Read every value below as a machine-learned estimate of what the stated method would give, not as a calculation or measurement. Some random noise has been added.

Here the defect binding energy (pair and separate parts all uncharged, positive means bound) for the Nb interstitial next to a substitutional As atom in Si (Fd-3m) is given by ML-predicted HSE06 as 1.04 eV.
The ML-predicted HSE06 neutral-state binding energy for SiGe, ordered as zinc blende (the real alloy is random) containing one Fe atom in place of a host Si atom and La substituting for Ge as nearest neighbours is 1.60 eV.
For a system consisting of Zn at a site normally held by Si as a nearest neighbour of the Cr_i defect in Si, the ML-predicted HSE06 binding energy (neutral pair relative to its separate neutral parts, positive if bound) is 2.26 eV.
With exchange and correlation described by ML-predicted HSE06, the capture energy (drop in energy on adding one neutral interstitial to the neutral cluster) for one Nb atom in an interstitial position held at a vacant site bordered by four Al in substitutional positions in Ge is about 2.6 eV.
With the ML-predicted HSE06 functional, the binding energy (drop in energy from two distant neutral defects to one neutral pair) for a pair of adjacent defects in silicon comprising a substitutional Na atom and a single Zr atom replacing Si works out to about 2.5 eV.
The complex binding energy (sum of the two neutral formation energies minus that of the neutral pair) for the nearest-neighbour configuration of the Hf_Si substitutional defect and a single W interstitial in silicon, according to ML-predicted HSE06, is 1.6 eV.
Within the ML-predicted HSE06 approximation, the binding energy (cost of moving the two defects far apart, all species neutral) for the Ta interstitial as a nearest neighbour of Zr on the Ge sublattice in Ge (Fd-3m) takes the value about 1.8 eV.
